# Learned estimates of DFT results for possibly hypothetical materials (not calculations)

Ag2Sb (space group Cm) by ML-DFT-r2SCAN -> colour CIELAB (L*) 82.3
Al3In9As8 (space group P-1) by ML-DFT-r2SCAN -> colour CIELAB (L*) 74.4
Sn2Bi2Sb5Se7 (space group R3m) by ML-r²SCAN+rVV10 -> colour CIELAB (L*) 82.0
Se2PtAg6 (space group C2/m) by ML-DFT-r2SCAN -> colour CIELAB (L*) 72.1
CaYMg3In2Au6 (space group R3) by ML-DFT-r2SCAN -> colour CIELAB (L*) 85.7
Sc6Mn3RhS4 (space group R-3m) by ML-DFT-r2SCAN -> colour CIELAB (L*) 70.9
NbIr9Al2 (space group P4/mmm) by ML-DFT-r2SCAN -> colour CIELAB (L*) 81.3
V6AlSn (space group Pm-3) by ML-DFT-r2SCAN -> colour CIELAB (L*) 79.5
EuPt6Pd5 (space group Cmmm) by ML-DFT-r2SCAN -> colour CIELAB (L*) 85.4
Ga2AuSn4 (space group R-3m) by ML-DFT-r2SCAN -> colour CIELAB (L*) 91.7
La5BiTe5 (space group C2/m) by ML-r²SCAN+rVV10 -> colour CIELAB (L*) 58.0
Sr2Pd3Sn6 (space group Cm) by ML-DFT-r2SCAN -> colour CIELAB (L*) 81.3
Sc3Al2IrPd9 (space group Cm) by ML-DFT-r2SCAN -> colour CIELAB (L*) 78.1
Hf6Ir5Cu (space group Immm) by ML-DFT-r2SCAN -> colour CIELAB (L*) 73.7
La3Cr2 (space group P4/mbm) by ML-DFT-r2SCAN -> colour CIELAB (L*) 82.5
Co5Ga (space group P-62m) by ML-DFT-r2SCAN -> colour CIELAB (L*) 84.5